Predictions of a model fitted to DFT for materials that may not exist:

ML-r²SCAN+U and HSE06 run on VGa2FeP2O12 (space group P2_1/c, No. 14) finished: electronic dielectric constant = 3.7
ML-HSE06, on the structure from r²SCAN run on Ba4SrHf5TiO17 (space group P-1, No. 2) finished: ion-clamped dielectric constant from the HSE06 hybrid functional = 4.3
ML-DFT (r2SCAN) run on Sr2MnMoN4 (space group Pmmn) finished: optical dielectric constant calculated with r2SCAN = 6.9
ML-DFT (r2SCAN) run on KMg2InS4 (space group P1) finished: optical dielectric constant calculated with r2SCAN = 3.9
ML-DFT (r2SCAN) run on KBiCu2O3 (space group P-1, No. 2) finished: optical dielectric constant calculated with r2SCAN = 4.9
ML-r²SCAN+U and HSE06 run on Mg2MnVO4 (space group P2_1, No. 4) finished: electronic dielectric constant = 4.0
ML-DFT (r2SCAN) run on SrTi2O5 (space group Pnma) finished: electronic dielectric constant = 4.2
ML-DFT (r2SCAN) run on cadmium telluride (space group F-43m, No. 216) finished: electronic dielectric constant = 7.5
ML-DFT (r2SCAN) run on BaCd2As2 (space group P-3m1, No. 164) finished: optical dielectric constant calculated with r2SCAN = 12
ML-HSE06, on the structure from r²SCANh run on Sc7Ta8Ti8TlO48 (space group P4_2nm, No. 102) finished: ion-clamped dielectric constant from the HSE06 hybrid functional = 4.9
ML-DFT (r2SCAN) run on C11H15N5OS2 (space group P-1) finished: optical dielectric constant calculated with r2SCAN = 3.1
ML-hybrid DFT (HSE06) run on Cd2Sn2AsP3 (space group C2) finished: electronic dielectric constant = 10
ML-r²SCAN and r²SCAN+rVV10 run on Ca5CrN5 (space group P2_1, No. 4) finished: electronic dielectric constant = 7.4
ML-hybrid DFT (HSE06) run on mazorite (barium phosphate) finished: electronic dielectric constant = 3.0
ML-DFT (r2SCAN) run on Tl2AlF5 (space group Cmcm, No. 63) finished: electronic dielectric constant = 2.8
ML-DFT (r2SCAN) run on Bi12O17 (space group Cmcm) finished: optical dielectric constant calculated with r2SCAN = 6.2